Learned estimates of DFT results for real and hypothetical materials

| formula | symmetry | theory | average electron effective mass [m₀] |
|---|---|---|---|
| Ca2BaCr2O8·2H2O | P-1, no. 2 | ML-r²SCAN+U | 7.9 |
| Sr6YCrB6O18 | R-3, no. 148 | ML-r²SCAN+U | 16.0 |
| TiO4Se | Pc, no. 7 | ML-r²SCAN+rVV10 | 2.36 |
| S12A7 | I-4, no. 82 | ML-DFT-r2SCAN | 0.50 |
| C2H8ClN5O | P-1, no. 2 | ML-DFT-r2SCAN | 5.0 |
| Ga8Sc6Sr3Se12O46 | P-1, no. 2 | ML-DFT-r2SCAN | 6.4 |
| ZrAg3Y3Se8 | R-3m, no. 166 | ML-r²SCAN+rVV10 | 0.95 |
| K3I2Cl9 | P21, no. 4 | ML-r²SCAN+U+rVV10 | 2.00 |
| La2CuAs2WS7 | P21/c, no. 14 | ML-r²SCAN+rVV10 | 1.54 |
| CrBrF2 | R-3, no. 148 | ML-r²SCAN+rVV10 | 3.4 |
| BaAs3 | P-421m, no. 113 | ML-DFT-r2SCAN | 0.50 |
| MnTlFrBr4 | P21/m, no. 11 | ML-r²SCAN+U+rVV10 | 0.79 |
| RuAg2CaCl8 | P-1, no. 2 | ML-r²SCAN+rVV10 | 8.6 |
| TlSbF4 | P21/c, no. 14 | ML-DFT-r2SCAN | 1.13 |
| GaBiYSbO7 | Ima2, no. 46 | ML-DFT-r2SCAN | 0.86 |
| Mn2Ga3Sb3O14 | I4122, no. 98 | ML-r²SCAN+U | 0.30 |